Surrogate-model predictions

ZnSe(110) with a Nb2O5(100) overlayer
functional: ML-r2SCAN+rVV10
ideal work of separation: 0.45 J/m²

LaTe(100) with a TiSi(210) overlayer
functional: ML-r2SCAN+rVV10
ideal work of separation: 1.38 J/m²

Fm-3m CaS(100) on I4/mmm Ca4Sb2O(001)
functional: ML-r2SCAN+rVV10
ideal work of separation: 0.44 J/m²

P63mc ZnO(10-10) on Fm-3m SnTe(100)
functional: ML-r2SCAN+rVV10
ideal work of separation: 0.82 J/m²